All values below are estimates from a machine-learned model of what the named method would give, not calculations or measurements. Some random noise has been added.

Checked the ML-estimated r2SCAN+rVV10 film-substrate work of separation (including relaxation, with the impurity remaining on the surface where it is more stable) for the interface between Sb(0001) and PdCoO2(01-12) (delafossite structure) containing H at 0.38 monolayer coverage (remark: this method has passed no lab check, and failed one on pairs that react) and got 0.7 J/m².
If you need the impurity-modified work of separation for a film of Ag(001) on tugarinovite-type WO2(111) with an amount of B equivalent to 0.38 ML at the interface (remark: this method has passed no lab check, and failed one on pairs that react), ML-estimated r2SCAN+rVV10 gives about 1.6 J/m².
ML-estimated r2SCAN+rVV10 film-substrate work of separation (including relaxation, with the impurity remaining on the surface where it is more stable) for the Y(0001)/polar orthorhombic hafnia-type HfO2(210) stack with 1.8e14 atoms/cm² of S between the layers (remark: this method failed a lab check: a work of adhesion's change between two substrates): 2.4 J/m².
For the interfacial work of separation (both surfaces relaxed, impurity retained by the one that binds it more strongly) of the interface between Au(001) and scheelite-type CaWO4(001) containing C at an areal density of 7.3 nm^-2 (remark: not checked against measurements), ML-estimated r2SCAN yields about 0.10 J/m².
Using ML-estimated r2SCAN+rVV10, we find that the relaxed film-substrate work of separation for the Ru(0001)/rock salt-type SrO(110) boundary decorated with Si at a dose of 7.1e14 cm^-2 (remark: this method failed a lab check: a work of adhesion's change between two substrates) is about 2.5 J/m².
For the relaxed film-substrate work of separation of Cd(0001) bonded to Al-ended Ti2AlN(0001) (211 MAX structure) with 1.00 ML of C in between (remark: not checked against measurements), ML-estimated r2SCAN yields 0.2 J/m2.
What does ML-estimated r2SCAN+rVV10 give for the work of separation after relaxation of W(110) on anti-rutile-type Ti2N(111) with N at 1/2 monolayer coverage where the two meet (remark: this method has passed no lab check, and failed one on pairs that react)? 2.97 J/m2.
With ML-estimated r2SCAN, the relaxed work of separation for the In(101)/C49-type ZrSi2(001) junction incorporating 2.7 C atoms per square nanometre (remark: not checked against measurements) is 1.0 J/m².
The ML-estimated r2SCAN+rVV10 data give the relaxed interfacial work of separation for the Ir(111)/TiN(110) (rock salt structure) interface with 7.9e14 H atoms per square centimetre (remark: this method has passed no lab check, and failed one on pairs that react) as 2.7 J/m2.
For a system consisting of a layer of Zn(0001) on a substrate of Ta2C(01-12) (anti-CdI2 structure) with H at a coverage of 1/4 ML sandwiched between them (remark: not checked against measurements), the ML-estimated r2SCAN relaxed film-substrate work of separation is about 2.1 J/m2.
Within ML-estimated r2SCAN, the relaxed film-substrate work of separation for the CuAu(101)/Ti-ended aluminium diboride-type TiB2(0001) boundary decorated with a sheet density of 6.3e14 S atoms per cm² (remark: not checked against measurements) comes to 0.2 J/m2.
The short answer is that the ML-estimated r2SCAN relaxed film-substrate work of separation for In(101) in contact with B-type pentoxide-type Ta2O5(111) across an interface containing Zr at a dose of 3.0e14 cm^-2 (remark: not checked against measurements) is 0.9 J/m².
Estimated work of separation for Ta(110) on Ti2N(111) (anti-rutile structure) with 8.6e14 N atoms per square centimetre where the two meet (remark: not checked against measurements) (ML-estimated r2SCAN): 2.7 J/m2.
Entry for a layer of Rh(001) on a substrate of In2O3(110) (bixbyite structure) with O at 1/4 monolayer coverage sandwiched between them (remark: not checked against measurements): ML-estimated r2SCAN work of adhesion (energy per area to part the interface into relaxed surfaces, leaving the impurity where the energy is lower) = 0.9 J/m2.
The ML-estimated r2SCAN result for the relaxed work of separation (impurity left on the energetically preferred surface) of an overlayer of Sn(100) on B-type pentoxide-type Ta2O5(100) with 3.7e14 atoms/cm² of N at the buried interface (remark: not checked against measurements) is about 0.57 J/m2.
Property: impurity-modified work of separation; system: the CuAu(101)-on-C49-type TiSi2(010) interface carrying F impurities at 3.2e14 cm⁻² (remark: not checked against measurements); ML-estimated r2SCAN value: 1.0 J/m2.
